- Sr2ZnO2(SeO4) [Pnma, No. 62]: ML-DFT (r2SCAN) formation enthalpy -2.0 eV atom⁻¹
- BaTbUGaIr4 [Cm, No. 8], Ba vacancy (V_Ba) diffusion, path: the easiest: ML-r2SCAN on a learned potential's paths migration energy barrier 0.9 eV